# Machine-learning estimates for possibly hypothetical materials (not first-principles results)

crystal	space group	case	method	remark	result
silicon diselenide	Ibam, #72	As-on-Se substitution (As_Se)	ML-r²SCAN+rVV10 with HSE06 band edges	further charges may be stable	ε(0/+1) − E_v 0.4 eV
amorphous Al0.69B0.16Zr0.09Si0.06O0.79N0.53	-	-	ML-r²SCAN+rVV10	a learned potential made the glass	Young's modulus E 166 GPa